Estimates for ideal, clean interfaces

According to ML-r2SCAN+rVV10, Fm-3m Pt(100) on P63mc BeO(0001)B (remark: this method failed a lab check: work of separation) has a work of separation of 1.2 J/m². At the ML-r2SCAN+rVV10 level, perovskite Ti3AlC(100)/cubic HfW2(100) shows a work of separation of 4.2 J/m². According to ML-r2SCAN+rVV10, Ni(001) on VSi2(0001) (C40 structure) (remark: this method has passed no lab check, and failed one on pairs that react) has a work of separation of 4.9 J/m². At the ML-r2SCAN+rVV10 level, chalcopyrite CaGeN2(100)/tetragonal ZrO2(100) shows a work of separation of 2.1 J/m².